Surrogate-model predictions for known or invented materials

When As2Se3(010) with an YPt2(110) overlayer is calculated with ML-r2SCAN+rVV10 (remark: this method failed a lab check), the work of separation is 2.0 J/m². We ran ML-r²SCAN on a neutral Mg vacancy in Y3MgSn2 (P-3m1) (Mg-rich) and found that its formation energy is 0.4 eV. We ran ML-r2SCAN with HSE06 band edges on the V_Ti defect in titanium orthosilicate (No. 8) (at the chemical potential limit most favorable to the defect) (remark: further charges may be stable) and found that its formation energy with Fermi level in mid gap is 5.5 eV. When a (100)-oriented Mn2O5Te surface (No. 14) (from the bulk band edges) is calculated with ML-HSE06, the ionization energy is 5.7 eV. We ran ML-DD-RSH-CAM on the N_S defect in GaInMgS4 (No. 82) (remark: further charges may be stable) and found that its transition level above valence band (0/-1) is 2.1 eV. We ran ML-HSE06 + SOC on Si0.5Sn0.5/Si0.84375Ge0.15625 on GaAs(001) (remark: this method failed a lab check) and found that its hole barrier from the first layer into the second is 0.5 eV. We ran ML-HSE06 on the (010) surface of As2Te3 (P21/c) (from the bulk band edges) and found that its ionization energy is 5.0 eV. When Na3Cs2I5 (No. 12) is calculated with ML-r2SCAN+rVV10, the hole mass is 2.1 m_e. When a (10-11)-oriented Sc3Zn4Tl surface (No. 166) is calculated with ML-r²SCAN, the surface energy is 1.3 J/m2. We ran ML-r²SCAN on Ca2C (No. 166) and found that its phonon-limited resistivity at 300 K is 19 μΩ cm. We ran ML-r2SCAN+rVV10 on the (20-1) surface of Sn2ZrF8 (C2/m) (from the bulk band edges) and found that its ionization energy is 7.1 eV. We ran an ML model of a dielectric-dependent hybrid + SOC on the BaZrxTi1−xO3 (x = 0.5)–KNbO3 heterointerface (substrate: Ba0.5Pb0.5TiO3(001)) (remark: this method failed a lab check) and found that its electron barrier from the first layer into the second is -1.1 eV. When a PdCu3/ZnO(0001) Schottky junction is calculated with ML-r²SCAN, the interface energy is 1.3 J/m². We ran ML-r²SCAN on TaInTl2S5 (No. 9) and found that its formation energy is -0.8 eV/atom. When Ga4SrTe7 (No. 164) is calculated with ML-r2SCAN+rVV10, the shear modulus is 11 GPa. We ran ML-r²SCAN on Cu63V (No. 38) and found that its formation energy is 0.0 eV/atom.